Estimated by a model fitted to DFT

{"compound": "RuAl(110)/Mg-ended MgB₂(0001) (aluminium diboride structure)", "method": "ML-predicted r²SCAN+rVV10", "remark": "this method has passed no lab check, and failed one on pairs that react", "work of separation [J/m²]": 3.16}
{"compound": "monoclinic MoO₂(101̄) on BaSnF₆(011̄2)", "method": "ML-predicted r²SCAN+rVV10", "remark": "this method failed a lab check: work of separation", "work of separation [J/m²]": 0.72}